Rough figures, taken from calculations and perturbed at random.

System: Ge in place of Al, Ga or In at the interface of In0.5Al0.5As on In0.5Ga0.5As(001) (0.72×10¹⁴ per cm²); functional: approximate r²SCAN; segregation energy (from the interior of In0.5Al0.5As): -0.20 eV.
The short answer is that the approximate r²SCAN activation energy of diffusion for Ag migration by the vacancy mechanism in Pt (Fm-3m, fcc, on Pt's site, paired with a vacancy of Pt) is about 2.1 eV.
The table lists the approximate HSE06+SOC electron barrier from the first layer into the second for the junction between Ga0.0625Al0.9375As and In0.4375Al0.0625Ga0.5P on GaAs(001) as about -0.2 eV.
In the case of B on Si's site next to B on Si's site in 4H-SiC (P63mc), the binding energy (positive if they attract) (between neutral defects) from approximate HSE06 is 1.3 eV.
Entry for diffusion of O-site N via O vacancies in α-quartz germania (charge state -1) (remark: At the highest saddle the closed shell isn't the lowest electronic state): approximate r²SCAN migration barrier (in all three dimensions) = 3.1 eV.
With the approximate r²SCAN functional, the partition energy (inside GaP less inside Si) for the GaP/Si(001) heterojunction with Na incorporated interstitially at the interface (1.69×10¹⁴ per cm²) works out to about 0.3 eV.
Based on approximate HSE06, the transition level below conduction band (+1/0) for the (Al_Mg + V_Mg) complex in magnesia (MgO) is estimated at 6.46 eV.
